Neural-network predictions for materials that may not exist

| crystal | method | remark | work of separation W_sep [J/m2] |
|---|---|---|---|
| cubic FeRh(110) on hexagonal WS2(0001) | ML-r2SCAN+rVV10 | this method failed a lab check | 1.09 |
| Fm-3m NiSi2(111) on Ibam SiS2(100) | ML-r2SCAN+rVV10 | this method failed a lab check | 0.20 |
| P4/mmm BaNb7O9(001) on P63/mmc Pm(0001) | ML-r2SCAN+rVV10 | this method failed a lab check | 2.14 |
| tetragonal ZnSnP2(110) on monoclinic Cu2SiSe3(010) | ML-r2SCAN+rVV10 | this method failed a lab check | 1.55 |
| L21 Co2FeAl(100) on mullite-type Bi2Al4O9(010) | ML-r2SCAN+rVV10 | this method failed a lab check | 1.28 |
| hexagonal BeO(10-10) on orthorhombic FeSe2(101) | ML-r2SCAN+rVV10 | this method failed a lab check | 0.47 |
| C49 ZrSi2(010) on tetragonal TiAl3(001) | ML-r2SCAN+rVV10 | this method failed a lab check | 4.14 |
| P4/nmm PbBrF(001) on I-42d CuAlTe2(001) | ML-r2SCAN+rVV10 | this method failed a lab check | 0.18 |
| cubic ZnS(110) on benitoite-type BaTiSi3O9(11-20) | ML-r2SCAN+rVV10 | this method failed a lab check | 0.69 |
| tetragonal SrHBr(001) on hexagonal Hf5Si3(10-10) | ML-r2SCAN+rVV10 | this method failed a lab check | 0.91 |
| orthorhombic Hf3AlN(001) on orthorhombic Te2SO7(010) | ML-r2SCAN+rVV10 | this method failed a lab check | 2.15 |
| Pm-3m Pd3Sn(100) on P63/mmc Ru(10-10), fit 2 | ML-r2SCAN+rVV10 | this method failed a lab check | 4.39 |
| P4/nmm BaHCl(001) on I41md NbP(001) | ML-r2SCAN+rVV10 | this method failed a lab check | 1.21 |
| bcc Ta(110) on hexagonal ZnO(10-10) | ML-r2SCAN+rVV10 | this method failed a lab check | 2.86 |
| cubic ScB12(110) on tetragonal ZnGa2Te4(100) | ML-r2SCAN+rVV10 | this method failed a lab check | 1.07 |
| cubic BeSe(100) on layered antiperovskite Na4OI2(001) | ML-r2SCAN+rVV10 | this method failed a lab check | 0.39 |
| cubic TiW(110) [bcc (110)] on orthorhombic RuAs2(001) | ML-r2SCAN+rVV10 | this method failed a lab check | 4.29 |
| A-type Nd2O3(0001) on rhombohedral AlF3(10-14), lattice match 2 | ML-r2SCAN+rVV10 | this method failed a lab check | 1.51 |
| I4/mmm Ba2ZnN2(001) on I4/mmm BaO2(001) | ML-r2SCAN+rVV10 | this method failed a lab check | 0.77 |
| Pnma ZrPtGe(001) on F-43m AlP(110) | ML-r2SCAN+rVV10 | this method failed a lab check | 2.01 |
| hexagonal Ti2AlC(0001) on cubic ScF3(110) | ML-r2SCAN+rVV10 | this method failed a lab check | 1.77 |
| Cmcm YGe3(010) on R-3m MgCN2(01-12) | ML-r2SCAN+rVV10 | this method failed a lab check | 0.82 |
| rhombohedral MgCN2(11-20) on tetragonal MnF2(101) | ML-r2SCAN+rVV10 | this method failed a lab check | 0.90 |
| hexagonal Nb2AlC(0001) on α-SrTa2O6(101) | ML-r2SCAN+rVV10 | this method failed a lab check | 1.48 |
| Fdd2 PtF4(010) on Fd-3m HfMo2(111) | ML-r2SCAN+rVV10 | this method failed a lab check | 5.86 |
| P42/nmc HgI2(001) on I23 Bi12GeO20(100) | ML-r2SCAN+rVV10 | this method failed a lab check | 0.24 |
| monoclinic Y2MoO6(100) on hexagonal Sr(0001) | ML-r2SCAN+rVV10 | this method failed a lab check | 1.95 |
| hexagonal SrPd5(11-21) on cubic La(100) | ML-r2SCAN+rVV10 | this method failed a lab check | 3.60 |
| tetragonal AgGaS2(101) on tetragonal MgF2(110) | ML-r2SCAN+rVV10 | this method failed a lab check | 0.44 |
| hexagonal Nb3Te4(10-10) on tetragonal ZnGa2S4(100) | ML-r2SCAN+rVV10 | this method failed a lab check | 0.90 |
| bcc Li(110) on fluorite-type NiSi2(110) | ML-r2SCAN+rVV10 | this method failed a lab check | 2.11 |
| orthorhombic Sr2In2O5(100) on tetragonal Bi2O2Se(112) | ML-r2SCAN+rVV10 | this method failed a lab check | 1.64 |